Calculated results with some random noise added

formula	system	method	migration barrier (in all three dimensions) [eV]
3C-SiC	interstitial Fe atom [0], unpaired electrons: 2	approximate r2SCAN	2.98